Predictions of a model fitted to DFT

We ran ML-r2SCAN+rVV10 with HSE06 band edges on the MoS2(0001) (P63/mmc)/CuBSe2(110) (I-42d) heterointerface, fit 2 and found that its valence offset (film less substrate) is -0.06 eV.
We ran ML-DFT (r2SCAN) on La2CuSi4Ni2Pd (Cmmm) and found that its formation energy is -0.75 eV/atom.
We ran ML-r2SCAN with HSE06 band edges on a Pd3Sn contact on AlGaN2(10-10) (remark: this method failed a lab check) and found that its electron barrier is 2.25 eV.
We ran ML-r2SCAN+U on TaNbO5 (P-3m1) and found that its static dielectric constant is 22.3.
When Rb2MgSnTe4 (C2/c) is calculated with ML-r2SCAN+rVV10, the shear modulus is 6.9 GPa.
We ran ML-DFT (r2SCAN) on W3Fe on amorphous ZrO2 (remark: a learned potential made the glass) and found that its unrelaxed work of separation is 3.20 J/m².
When ErPt3 on Si(001) is calculated with ML-DFT (r2SCAN), the interface energy is -0.30 J/m².
We ran ML-DFT (r2SCAN) on NiSnSi (F-43m) and found that its estimated band gap is 0.00 eV.
We ran ML-DFT (r2SCAN) on ScCu on 6H-SiC(000-1) and found that its interface energy is 1.03 J/m².
When Ag2MnTeO6 (P6322) is calculated with ML-r2SCAN+rVV10, the mean electron effective mass is 0.99 m_e.
We ran ML-hybrid DFT (HSE06) on the (010) surface of Hf3O3N2 (Cm) (from the bulk band edges) and found that its ionization energy is 6.07 eV.
When the AlAs(110) (F-43m)/AgScO2(01-12) (R-3m) heterointerface is calculated with ML-r2SCAN+rVV10 with HSE06 band edges, the valence offset (film less substrate) is 1.68 eV.
We ran ML-r2SCAN and r2SCAN+rVV10 on Ca3ZnS4 (P-43m) and found that its electronic permittivity is 3.82.
We ran ML-r2SCAN with HSE06's shift on amorphous Ta82Ti18 oxide (remark: a learned potential made the glass; this method failed a lab check) and found that its estimated Tauc gap is 4.45 eV.
We ran ML-hybrid DFT (HSE06) on a native Zn interstitial in ZnSi7P10 (P1) (remark: further charges may be stable) and found that its transition level above valence band (+1/0) is 1.32 eV.
When amorphous Si96Ti4 oxynitride with 16% N is calculated with an ML model of a learned potential, the density is 2.38 g/cm³.